ML-DFT (r2SCAN) gives Na2Te2O5 (sodium ditellurite) (space group #15) a hole effective mass m_p* of 1.97 m₀.
ML-DFT (r2SCAN) gives RaGeF6 (space group R-3) a hole effective mass m_p* of 9.7 m₀.
ML-HSE06 with spin-orbit coupling where it matters, averaged at 300 K, over all directions predicts that Ag2BeSiS4 (space group #82) has a direction-averaged hole mass from HSE06 of 1.30 m₀.
ML-DFT (r2SCAN) predicts that GaF3 (gallium trifluoride) (space group #129) has a hole effective mass m_p* of 4.5 m₀.
ML-DFT (r2SCAN) gives Cs5Ti3Zn3Ga3O16 (space group #173) a hole effective mass m_p* of 13.3 m₀.
ML-r2SCAN+rVV10 predicts that C22H36Cl4O12 (space group #2) has a hole effective mass m_p* of 13.4 m₀.
ML-r2SCAN+U predicts that Ni3BBrO8 (space group #166) has a hole effective mass m_p* of 4.9 m₀.
ML-DFT (r2SCAN) predicts that Pr2O2S (praseodymium oxysulfide) (space group #164) has a hole effective mass m_p* of 1.30 m₀.
ML-r2SCAN+rVV10 gives Li2Se2Ge (space group #160) a hole effective mass m_p* of 0.68 m₀.
ML-r2SCAN+rVV10 gives Dy7ZrIn7I22Br9 (space group #14) a hole effective mass m_p* of 5.9 m₀.
ML-r2SCAN+rVV10 gives F8H6Cl2O4 (space group #14) a hole effective mass m_p* of 12.4 m₀.
ML-r2SCAN+U gives Zn3Co4(PO4)6 (space group #2) a hole effective mass m_p* of 9.1 m₀.
ML-DFT (r2SCAN) predicts that LiCu7In8S16 (space group I-4) has a hole effective mass m_p* of 1.35 m₀.
ML-DFT (r2SCAN) predicts that MnPO4·Zn2O (space group C2/c) has a hole effective mass m_p* of 5.9 m₀.
ML-HSE06 with spin-orbit coupling where it matters, averaged at 300 K, over all directions predicts that LiAlSeS (space group #9) (carriers: holes) has a direction-averaged hole mass from HSE06 of 1.13 m₀.
ML-DFT (r2SCAN) predicts that PaO(PO4) (space group C2/c) has a hole effective mass m_p* of 2.59 m₀.
ML-DFT (r2SCAN) gives Li5Ge2BO8 (space group P1) a hole effective mass m_p* of 9.1 m₀.
ML-r2SCAN+rVV10 predicts that CsRbGa2Br8 (space group R-3) has a hole effective mass m_p* of 8.1 m₀.
ML-r2SCAN+U+rVV10 predicts that Cs2VTe4O2 (space group #69) has a hole effective mass m_p* of 1.08 m₀.
ML-r2SCAN+rVV10 gives Cs3AlP2 (space group #14) a hole effective mass m_p* of 4.6 m₀.
ML-r2SCAN+U predicts that K2NiF6 (potassium hexafluoronickelate) (space group #225) has a hole effective mass m_p* of 8.0 m₀.
ML-DFT (r2SCAN) predicts that Ca3Ce2HfP6 (space group P21) has a hole effective mass m_p* of 1.33 m₀.
ML-DFT (r2SCAN) gives Mn6O11(OH) (space group #9) a hole effective mass m_p* of 5.7 m₀.
ML-DFT (r2SCAN) gives CuIn2Si2O7F2 (space group #62) a hole effective mass m_p* of 14.9 m₀.
ML-r2SCAN+rVV10 gives YOAt (space group P4/nmm) a hole effective mass m_p* of 0.62 m₀.
ML-r2SCAN+rVV10 predicts that CsTl2SeF (space group #11) has a hole effective mass m_p* of 0.73 m₀.
ML-r2SCAN+rVV10 predicts that H20C12N6O7 (space group #4) has a hole effective mass m_p* of 12.0 m₀.
ML-r2SCAN+rVV10 gives YTmBr6 (space group #5) a hole effective mass m_p* of 1.53 m₀.
ML-DFT (r2SCAN) gives TbCuOS (space group #129) a hole effective mass m_p* of 1.04 m₀.
ML-DFT (r2SCAN) predicts that BaSrGaNbO6 (space group #2) has a hole effective mass m_p* of 2.37 m₀.
ML-r2SCAN+U gives Cs2ZnCoF6 (space group #225) a hole effective mass m_p* of 14.5 m₀.
ML-DFT (r2SCAN) gives K2LuWO4(PO4) (space group #2) a hole effective mass m_p* of 22.0 m₀.